Surrogate-model predictions

With ML-estimated r2SCAN+rVV10, we obtain for a hexagonal titanium monoselenide (10-10)/fcc aluminum (111) junction a separation work of 1 J/m^2.

With ML-estimated r2SCAN+rVV10, we obtain for a rhombohedral barium hexafluorosilicate (11-20)/zircon-type zirconium silicate (110) junction a separation work of 0.32 J/m^2.

Calculations on a cubic niobium-tin (100)/tetragonal iron palladium (001) junction with ML-estimated r2SCAN+rVV10 yield a separation work of 4.29 J/m^2.

With ML-estimated r2SCAN+rVV10, we obtain for a monoclinic niobium triselenide (001)/fcc silver (111) junction a separation work of 1.01 J/m^2.

Calculations on P21/m In6S7(100) on F-43m SiGe(110) with ML-estimated r2SCAN+rVV10 yield a separation work of 1.59 J/m^2.

Calculations on Pnma Pt2Ge3(100) on R-3m Pt2Te3(0001) with ML-estimated r2SCAN+rVV10 yield a separation work of 1.13 J/m^2.

Calculations on a CsCl-type thorium monotelluride (100)/orthorhombic SrCaSi (001) junction with ML-estimated r2SCAN+rVV10 (remark: this method failed a lab check: work of separation) yield a separation work of 1.47 J/m^2.

With ML-estimated r2SCAN+rVV10, we obtain for a cubic niobium-tin (110)/orthorhombic rhodium(III) oxide (001) junction (remark: this method failed a lab check: work of separation) a separation work of 5.8 J/m^2.

Calculations on a NaCl-type ThGe (100)/antiperovskite Na3OCl (100) junction with ML-estimated r2SCAN+rVV10 (remark: this method failed a lab check: work of separation) yield a separation work of 2.22 J/m^2.

Calculations on a cubic thallium hexachloroplatinate (110)/tetragonal barium hydride iodide (001) junction with ML-estimated r2SCAN+rVV10 yield a separation work of 0.27 J/m^2.

Calculations on a cubic TiIr3 (110)/rhombohedral Ca2AsI (10-14) junction with ML-estimated r2SCAN+rVV10 (remark: this method failed a lab check: work of separation) yield a separation work of 1.84 J/m^2.

With ML-estimated r2SCAN+rVV10, we obtain for an orthorhombic strontium zinc oxide (101)/scheelite calcium tungstate (101) junction a separation work of 0.87 J/m^2.